# Properties predicted by machine learning for known or invented materials

With ML-HSE06, we obtain for Li2Zn5In2Te5Se4 in I212121 an electronic polarisability of 61.0 Å³ per formula unit. Calculations on Ru9Pb18Br2Cl4O36 in P-1 with ML-r2SCAN yield a Poisson ratio of 0.297. With ML-r²SCAN+rVV10 with HSE06 band edges, we obtain for a NaCl(110)/SrSiO3(100) stack, fit 3 a conduction offset (film less substrate) of 0.15 eV. With ML-r2SCAN, we obtain for Sr2Sn3O8 in C2/m, monoclinic a hole Frohlich coupling of 5.7. Calculations on Bi8Cu7O19 in C2/c with ML-r2SCAN yield a minimum lattice thermal conductivity of 0.725 W/(m K). Calculations on Fe3Ni8 in Cmmm with ML-r2SCAN yield a least unscreened plasma energy over polarisations of 5.92 eV. With ML-r²SCAN with HSE06 band edges, we obtain for a native Be interstitial in MgBeSe2 in Pna2_1, orthorhombic (optimal growth conditions for forming the defect) (remark: further charges may be stable) a formation energy with Fermi level at valence band top (charge +2) of -1.66 eV. Calculations on Bi6SiO8(PO4)2 in C2, monoclinic with ML-r2SCAN yield a Poisson ratio of 0.255.